ML-r²SCAN+SOC gives Tl8SeSBr4 in I-4 a r2SCAN gap with SOC of 1.37 eV.

ML-r²SCAN+SOC predicts that C10H6F4I2Br2S in P-1 has a r2SCAN gap with SOC of 3.08 eV.

ML-r²SCAN+SOC predicts that Sr4Li3AgBi4Se12 in P21/m has a r2SCAN gap with SOC of 0.52 eV.

ML-r²SCAN+SOC predicts that Sr6VN5 in P63/mcm has a r2SCAN gap with SOC of 0.80 eV.

ML-r²SCAN+SOC predicts that K2PaTi2NbO10 in P1 has a r2SCAN gap with SOC of 3.12 eV.

ML-r²SCAN+SOC predicts that Si22H15F2O6P in P1 has a r2SCAN gap with SOC of 2.30 eV.

ML-r²SCAN+SOC predicts that HfThN3H in P3m1 has a r2SCAN gap with SOC of 1.92 eV.

ML-r²SCAN+SOC predicts that SbH4N7 in P2/c has a r2SCAN gap with SOC of 2.98 eV.

ML-r²SCAN+SOC gives Al2InTe3P3S9 in Cmc21 a r2SCAN gap with SOC of 1.41 eV.

ML-r²SCAN+SOC gives Rb2MoS4 in Pnma a r2SCAN gap with SOC of 1.68 eV.

ML-r²SCAN+SOC predicts that SrSeO4 in P6422 has a r2SCAN gap with SOC of 4.51 eV.

ML-r²SCAN+SOC gives RbLiNb2O6 in C2/c a r2SCAN gap with SOC of 4.22 eV.

ML-r²SCAN+SOC predicts that strontium hexafluorotitanate in R-3m has a r2SCAN gap with SOC of 4.75 eV.

ML-r²SCAN+SOC gives C6B4P2S in P21/c a r2SCAN gap with SOC of 1.21 eV.

ML-r²SCAN+SOC gives SrNbVO6 in P-1 a r2SCAN gap with SOC of 3.33 eV.

ML-r²SCAN+SOC predicts that RbNaTeAs2Se4S in P21/c has a r2SCAN gap with SOC of 1.42 eV.